Predictions of a model fitted to DFT for real and hypothetical materials (not calculations)

[ML-r2SCAN with HSE06 band edges] Ca/β-Ga₂O₃ (001) interface (remark: this method failed a lab check): electron barrier = -0.13 eV
[ML-r2SCAN with HSE06 band edges] Ni₂Ga₃/4H-SiC (0001) interface (remark: this method failed a lab check): electron barrier = 1.30 eV
[ML-r2SCAN with HSE06 band edges] CuGa₂/GaSb (100) interface (remark: this method failed a lab check): electron barrier = 0.45 eV
[ML-r2SCAN with HSE06 band edges] Ni₂Ga₃/ZnO (10-10) interface (remark: this method failed a lab check): electron barrier = 0.02 eV
[ML-r2SCAN with HSE06 band edges] CuZn/GaP (110) interface (remark: this method failed a lab check): electron barrier = 1.33 eV
[ML-r2SCAN with HSE06 band edges] Pt₂Sn₃/Si (100) interface, with segregated Te (remark: this method failed a lab check): electron barrier = 0.52 eV
[ML-r2SCAN with HSE06 band edges] Ti₃Rh₅/BP (110) interface (remark: this method failed a lab check): electron barrier = 1.32 eV
[ML-r2SCAN with HSE06 band edges] ScPd/AlGaN₂ (000-1) interface (remark: this method failed a lab check): electron barrier = 1.52 eV
[ML-r2SCAN with HSE06 band edges] TiC/4H-SiC (000-1) interface (remark: this method failed a lab check): electron barrier = 0.36 eV
[ML-r2SCAN with HSE06 band edges] IrSn₂/ZnS (110) interface (remark: this method failed a lab check): electron barrier = 1.63 eV
[ML-r2SCAN with HSE06 band edges] ScZn on Ge(001) (remark: this method failed a lab check): electron barrier = 0.28 eV
[ML-r2SCAN with HSE06 band edges] NiGe/3C-SiC (110) interface (remark: this method failed a lab check): electron barrier = 0.68 eV
[ML-r2SCAN with HSE06 band edges] Sr₅Si₃/AlGaN₂ (10-10) interface (remark: this method failed a lab check): electron barrier = 1.85 eV
[ML-r2SCAN with HSE06 band edges] Zr₂Co/β-Ga₂O₃ (010) interface (remark: this method failed a lab check): electron barrier = 0.08 eV
[ML-r2SCAN with HSE06 band edges] VNi2 on α-Ga2O3(0001) (remark: this method failed a lab check): electron barrier = 0.44 eV
[ML-r2SCAN with HSE06 band edges] Ti₃Ir/AlGaSb₂ (001) interface (remark: this method failed a lab check): electron barrier = 0.50 eV